Neither calculated nor measured, every value below is a machine-learned model's estimate of what the named method would find. Some random noise has been added.

Turning to the Si–Hf complex (Si_Ga–Hf_i) in zinc blende GaAs (F-43m), the ML-estimated hybrid DFT (HSE06) binding energy (energy released on pairing) for neutral pair from neutral constituents amounts to 0.3 eV.
In the case of the vacancy–tantalum complex (v_N–Ta_i) in beta-Si3N4, the binding energy (neutral defects, energy released on pairing) from ML-estimated hybrid DFT (HSE06) is 3.49 eV.
The value we adopt for the ML-estimated hybrid DFT (HSE06) E_b for neutral pair from neutral constituents (positive = bound) of Mn on In's site next to Se on As's site in CuAu-I ordered InGaAs2 (P-4m2, an ordered alloy) is about 0.32 eV.
For interstitial O next to interstitial W in wurtzite GaN (P63mc), the complex binding energy for neutral defects (energy cost of separating the pair) at the ML-estimated hybrid DFT (HSE06) level of theory is 3.9 eV.
For a pair made of Mn at the W position and O at the S position in 2H-tungsten disulfide, the binding energy of the complex (positive means attraction) for neutral defects at the ML-estimated hybrid DFT (HSE06) level of theory is about 0.0 eV.
The ML-estimated hybrid DFT (HSE06) prediction for the pair binding energy (neutral pair from neutral constituents, isolated defects minus complex) of the cadmium-zirconium pair (Cd_{Ga}–Zr_{i}) in zinc blende gallium phosphide is 2.59 eV.
For the association energy for neutral pair from neutral constituents (energy cost of separating the pair) of Mo on B's site next to interstitial Sc in BN (F-43m), ML-estimated hybrid DFT (HSE06) yields about 1.4 eV.
The ML-estimated hybrid DFT (HSE06) number for the binding energy (positive if they attract) (between neutral defects) of the Cd–Pd complex (Cd_Ga–Pd_i) in CuAu-I ordered InGaAs2 (P-4m2, compositionally ordered alloy) is 0.71 eV.
